Estimated by a model fitted to DFT

Pm$\bar{3}$m Ba$_{3}$SnO(110) grown on P4mm PbTiO$_{3}$(100) by ML-predicted r²SCAN+rVV10 (remark: this method failed a lab check: work of separation) -> separation work 1 J/m²
I4$_{1}$md TaAs(001) grown on Pm$\bar{3}$m YPd$_{3}$(100) by ML-predicted r²SCAN+rVV10 -> separation work 4.4 J/m²
C2/m Nb$_{2}$Se(100) grown on Pnma TcP$_{3}$(100) by ML-predicted r²SCAN+rVV10 (remark: this method failed a lab check: work of separation) -> separation work 1.8 J/m²
I4/mcm Co$_{2}$B(110) grown on Fm$\bar{3}$m YH$_{2}$(111) by ML-predicted r²SCAN+rVV10 -> separation work 2.8 J/m²